# Properties predicted by machine learning (not calculations)

compound & symmetry & functional & remark & result \\
\hline
Sm3Pd4As4 & Immm & ML-r2SCAN & - & shear modulus 49.0 GPa \\
stack of two NiI$_2$O$_8$ monolayers & - & ML-r2SCAN+rVV10 & this method failed a lab check & work of separation 0.502 J/m² \\